Estimated by a model fitted to DFT

Crystal; Method; Remark; Work of separation [J/m²]
Na(110) on Ga3PO7(11-20); ML-r2SCAN+rVV10; this method failed a lab check: work of separation; 2.57